ML-r2SCAN gives amorphous HfSiO4 covered by AlFe (remark: a learned potential made the glass; this method failed a lab check) an effective work function of 3.93 eV.
ML-r2SCAN gives AgIr on amorphous Al2O3 (remark: a learned potential made the glass; this method failed a lab check) an effective work function of 4.18 eV.
ML-r2SCAN gives amorphous HfO2 covered by BaCr, with 4.5 interfacial O atoms per nm² (remark: a learned potential made the glass; this method failed a lab check) an effective work function of 3.32 eV.
ML-r2SCAN gives amorphous Al2O3 covered by crystalline Y3Ir (remark: a learned potential made the glass; this method failed a lab check) an effective work function of 3.32 eV.
ML-r2SCAN gives V3Hf on amorphous ZrO2 with 4.5 O/nm² between them (remark: a learned potential made the glass; this method failed a lab check) an effective work function of 3.67 eV.
ML-r2SCAN gives crystalline Cu3Mo on amorphous HfO2 with 2 O/nm² between them (remark: a learned potential made the glass; this method failed a lab check) an effective work function of 4.54 eV.
ML-r2SCAN gives crystalline NbCaC2 on amorphous Al2O3 with 7 O/nm² between them (remark: a learned potential made the glass; this method failed a lab check) an effective work function of 4.03 eV.
ML-r2SCAN gives amorphous Al2O3 covered by crystalline TaC (remark: a learned potential made the glass; this method failed a lab check) an effective work function of 3.80 eV.
ML-r2SCAN gives amorphous HfSiO4 covered by crystalline Mo3HfN4, with 7 interfacial O atoms per nm² (remark: a learned potential made the glass; this method failed a lab check) an effective work function of 5.36 eV.
ML-r2SCAN predicts that amorphous Al2O3 covered by ZnSr (remark: a learned potential made the glass; this method failed a lab check) has an effective work function of 3.26 eV.
ML-r2SCAN gives amorphous Al2O3 covered by TiFe (remark: a learned potential made the glass; this method failed a lab check) an effective work function of 3.73 eV.
ML-r2SCAN predicts that amorphous Al2O3 covered by InTi, with 4.5 interfacial O atoms per nm² (remark: a learned potential made the glass; this method failed a lab check) has an effective work function of 4.18 eV.